1. double-layer Cd(OH)2: ML-r2SCAN+rVV10 (remark: this method failed a lab check) energy per unit area required to separate the layers 0.549 J/m^2
2. double-layer AgGe2N2H2S2Cl: ML-r2SCAN+rVV10 (remark: this method failed a lab check) energy per unit area required to separate the layers 0.360 J/m^2
3. double-layer Ti5P2O4: ML-r2SCAN+rVV10 (remark: this method failed a lab check) energy per unit area required to separate the layers 0.392 J/m^2
4. bilayer TaNiTe2: ML-r2SCAN+rVV10 (remark: this method failed a lab check) energy per unit area required to separate the layers 0.372 J/m^2
5. double-layer ReTe2: ML-r2SCAN+rVV10 (remark: this method failed a lab check) energy per unit area required to separate the layers 0.338 J/m^2
6. double-layer Sb2AsS2: ML-r2SCAN+rVV10 (remark: this method failed a lab check) energy per unit area required to separate the layers 0.388 J/m^2
7. double-layer PtCoSe3: ML-r2SCAN+rVV10 (remark: this method failed a lab check) energy per unit area required to separate the layers 0.464 J/m^2
8. bilayer MgBi2Te4: ML-r2SCAN+rVV10 (remark: this method failed a lab check) energy per unit area required to separate the layers 0.290 J/m^2
9. double-layer TaS4I: ML-r2SCAN+rVV10 (remark: this method failed a lab check) energy per unit area required to separate the layers 0.254 J/m^2
10. double-layer Sc3Te4: ML-r2SCAN+rVV10 (remark: this method failed a lab check) energy per unit area required to separate the layers 0.311 J/m^2
11. double-layer RhS2: ML-r2SCAN+rVV10 (remark: this method failed a lab check) energy per unit area required to separate the layers 0.611 J/m^2
12. double-layer TiPtTe4: ML-r2SCAN+rVV10 (remark: this method failed a lab check) energy per unit area required to separate the layers 0.371 J/m^2
13. bilayer Cu2S3O10: ML-r2SCAN+rVV10 (remark: this method failed a lab check) energy per unit area required to separate the layers 0.272 J/m^2
14. bilayer Cu3Se2O6Br2: ML-r2SCAN+rVV10 (remark: this method failed a lab check) energy per unit area required to separate the layers 0.257 J/m^2
15. double-layer Ta3Br8: ML-r2SCAN+rVV10 (remark: this method failed a lab check) energy per unit area required to separate the layers 0.238 J/m^2
16. bilayer Mg(OH)2: ML-r2SCAN+rVV10 (remark: this method failed a lab check) energy per unit area required to separate the layers 0.553 J/m^2
17. double-layer CuC6N6H4O2: ML-r2SCAN+rVV10 (remark: this method failed a lab check) energy per unit area required to separate the layers 0.263 J/m^2
18. double-layer BiNbSe4: ML-r2SCAN+rVV10 (remark: this method failed a lab check) energy per unit area required to separate the layers 0.313 J/m^2
19. bilayer AgAuI4: ML-r2SCAN+rVV10 (remark: this method failed a lab check) energy per unit area required to separate the layers 0.262 J/m^2
20. double-layer HfS2: ML-r2SCAN+rVV10 (remark: this method failed a lab check) energy per unit area required to separate the layers 0.273 J/m^2
21. bilayer ZrAs2: ML-r2SCAN+rVV10 (remark: this method failed a lab check) energy per unit area required to separate the layers 0.422 J/m^2
22. double-layer Hf5P2Te4: ML-r2SCAN+rVV10 (remark: this method failed a lab check) energy per unit area required to separate the layers 0.379 J/m^2
23. bilayer CaB2N2P10: ML-r2SCAN+rVV10 (remark: this method failed a lab check) energy per unit area required to separate the layers 0.337 J/m^2
24. double-layer Re3Se4Cl: ML-r2SCAN+rVV10 (remark: this method failed a lab check) energy per unit area required to separate the layers 0.339 J/m^2
25. 2L-Sb2S3 (SG 2): ML-r2SCAN+rVV10 (remark: this method failed a lab check) energy per unit area required to separate the layers 0.291 J/m^2
26. double-layer PdSe: ML-r2SCAN+rVV10 (remark: this method failed a lab check) energy per unit area required to separate the layers 0.573 J/m^2
27. double-layer CrAsS3: ML-r2SCAN+rVV10 (remark: this method failed a lab check) energy per unit area required to separate the layers 0.292 J/m^2
28. double-layer AgSe2Br: ML-r2SCAN+rVV10 (remark: this method failed a lab check) energy per unit area required to separate the layers 0.287 J/m^2
29. double-layer V2BiF12: ML-r2SCAN+rVV10 (remark: this method failed a lab check) energy per unit area required to separate the layers 0.323 J/m^2
30. double-layer ZrTe2: ML-r2SCAN+rVV10 (remark: this method failed a lab check) energy per unit area required to separate the layers 0.323 J/m^2
31. double-layer TlGeTe3: ML-r2SCAN+rVV10 (remark: this method failed a lab check) energy per unit area required to separate the layers 0.318 J/m^2
32. bilayer CuTeBr: ML-r2SCAN+rVV10 (remark: this method failed a lab check) energy per unit area required to separate the layers 0.318 J/m^2